To the reader: each result here is what a machine-learned model estimates the named functional would give, not a calculation or measurement. Some random noise has been added.

For the As_{Cu}–V_{Cu} pair in cuprite Cu2O, we find the ML-predicted HSE06 pairing energy (positive if bound) for neutral pair from neutral constituents to be 1.46 eV.
This section concerns the 1NN complex of a single calcium atom replacing Mo with a vacancy on the Mo sublattice in monolayer MoSe2, whose pair dissociation energy (energy needed to split the neutral pair into isolated neutral defects) in ML-predicted HSE06 is 1.3 eV.
The binding energy (positive if they attract) (between neutral defects) that ML-predicted HSE06 assigns to a W_i-Zn_i pair in bixbyite indium oxide is -0.14 eV.
The ML-predicted HSE06 functional places the pair binding energy for neutral pair from neutral constituents (positive if bound) for H on O's site next to Te on O's site in theta-Al2O3 (C2/m) at -0.1 eV.
System: Cr on Si's site next to interstitial Ru in 3C-SiC (F-43m); functional: ML-predicted HSE06; binding energy (positive if they attract) (between neutral defects): about 2.6 eV.
